Approximate values from a learned model for materials that may not exist.

ML-r2SCAN+rVV10 with HSE06 band edges run on P63/mmc GaSe(0001) on Pnma Sr2Sn(001) finished: valence band offset of GaSe with respect to Sr2Sn = -1.68 eV
ML-r2SCAN run on film of Zr3Ti on a-Al2O3, with 4.5 interfacial O atoms per nm² (remark: a learned potential made the glass) finished: unrelaxed W_ad = 2.92 J/m^2
ML-r2SCAN+rVV10 run on amorphous Ti23.6Ta8.3O68.1 (remark: a learned potential made the glass) finished: mass per unit volume = 5.18 g/cm^3
ML-HSE06 run on rhodium vanadate (RhVO4) (space group Imma) finished: high-frequency dielectric constant ε_∞ = 7.04
ML-HSE06+SOC run on MgS0.625Se0.125Te0.25/In0.0625Al0.9375As0.3125Sb0.6875 heterojunction, strained to InP (110) (remark: this method failed a lab check) finished: valence band offset of MgS0.625Se0.125Te0.25 with respect to In0.0625Al0.9375As0.3125Sb0.6875 = -1.79 eV
ML-r2SCAN+rVV10 run on tantalum(V) oxybromide (TaOBr3) (space group C2/m) (remark: without LO-TO splitting) finished: highest Γ-point phonon frequency = 628 cm^-1
ML-r2SCAN run on PdIr2Ta (space group Cmmm) finished: Drude plasma energy ħΩ_p = 4.90 eV
ML-HSE06+SOC run on InxGa1−xP (x = 0.5)/In0.125Al0.8125Ga0.0625As0.625P0.25Sb0.125 heterojunction, strained to GaAs0.8125Sb0.1875 (001) (remark: this method failed a lab check) finished: conduction band offset of In0.125Al0.8125Ga0.0625As0.625P0.25Sb0.125 with respect to In0.5Ga0.5P = 0.07 eV
ML-HSE06+SOC run on ZnO/AlxGa1−xN (x = 0.625) heterojunction, strained to AlN (0001) (remark: this method failed a lab check) finished: valence band offset of ZnO with respect to Al0.625Ga0.375N = 0.64 eV
ML-r2SCAN run on Pt3Pd4CoGa8La3 (space group Pmm2) finished: Drude plasma energy ħΩ_p = 3.26 eV
ML-r2SCAN run on La15V2Ga3Si16 (space group Cmcm) finished: Drude plasma energy ħΩ_p = 1.48 eV
ML-r2SCAN with HSE06's shift run on amorphous Ca58Si26Al16 oxynitride with 31% N (remark: a learned potential made the glass; this method failed a lab check) finished: predicted E_Tauc = 4.21 eV
ML-r2SCAN+rVV10 run on ordered Nb2Se0.6S0.4 (space group I4132) finished: modulus of elasticity in shear = 74 GPa
ML-r2SCAN+rVV10 run on HfN(100)/1L SnS2 contact finished: work per unit area to rigidly separate the interface = 3.77 J/m^2
ML-r2SCAN+rVV10 with HSE06 band edges run on Re(0001) on top of Ca-terminated orthorhombic perovskite-structured CaTiO3(010) finished: φ_Bn = 0.72 eV
ML-r2SCAN run on InPS (space group P213), (100) surface finished: specific surface energy = 0.29 J/m^2
ML-r2SCAN with HSE06 band edges run on TaNi2/Ga2AsSb(110) interface (remark: this method failed a lab check) finished: φ_Bn = 0.07 eV
ML-PBEsol+SOC run on Pd3Sr4Ge (space group Pmm2) finished: intrinsic resistivity at 300 K = 47 micro-ohm cm
ML-r2SCAN run on Ba15Ta4Cr2O26 (space group I4/mmm) finished: predicted VBM–CBM gap = 0.00 eV
ML-r2SCAN run on AlCoCu2Sn2 (space group P-421m), (201) surface finished: work function φ = 4.47 eV
ML-r2SCAN run on gold (Au) (space group Fm-3m), dilute Cu dopant finished: solution energy relative to the elemental solute = 0.02 eV
ML-r2SCAN run on LuSrGaO4 (space group C2/m), (100) surface finished: ionization potential = 5.19 eV
ML-r2SCAN+rVV10 run on Ti2RaCs8O9 (space group C2/m), absolute temperature 300 K finished: isotopically pure κ_ph = 0.53 W/m-K
ML-r2SCAN run on Zn9Pt2Y (space group I41/amd) finished: Drude plasma energy ħΩ_p = 3.50 eV